Machine-learning estimates for known or invented materials (not simulated directly).

ML-r²SCAN+rVV10 run on Nb2Te9 (space group C2/c) finished: mean electron mass = 0.84 electron masses
ML-r2SCAN meta-GGA run on TlAgIrF6 (space group C2) finished: mean electron mass = 27.4 electron masses
ML-r²SCAN+rVV10 run on triclinic C17H14O4 (space group P-1) finished: mean electron mass = 7.8 electron masses
ML-r²SCAN+U run on trigonal nickel metavanadate (NiV2O6) (space group P-31m) finished: mean electron mass = 2.9 electron masses
ML-r²SCAN+rVV10 run on rhombohedral Rb3La3PaS8 (space group R-3m) finished: mean electron mass = 1.06 electron masses
ML-r2SCAN meta-GGA run on orthorhombic BaBr2·H2As (space group Pnma) finished: mean electron mass = 1.05 electron masses
ML-HSE06 with spin-orbit coupling where it matters, over all directions run on orthorhombic BaPt2O5 (space group Cmce) finished: mean electron mass = 1.98 electron masses
ML-r2SCAN meta-GGA run on Mg15Te2W3O30 (space group R3) finished: mean electron mass = 3.0 electron masses
ML-r2SCAN meta-GGA run on tetragonal Sm4Ag9Bi3Se15O18 (space group I41) finished: mean electron mass = 0.58 electron masses
ML-r²SCAN+rVV10 run on triclinic CuH29C32N4O9 (space group P-1) finished: mean electron mass = 19.3 electron masses
ML-r²SCAN+rVV10 run on triclinic C4H6CdClN2O4P (space group P-1) finished: mean electron mass = 9.1 electron masses
ML-r2SCAN meta-GGA run on orthorhombic Y2OS2 (space group Cmc21) finished: mean electron mass = 0.79 electron masses